A fitted model's guesses for known or invented materials.

Q: What does ML-r2SCAN meta-GGA give for the rubidium manganese selenide RbMn4Se8 (R-3m, rhombohedral)?
A: The shear elastic modulus is 10 GPa.

Task: estimate the ML-r2SCAN meta-GGA result for Ca2LaB4Mo5NO23 (I-4m2).
Answer: shear elastic modulus 41 GPa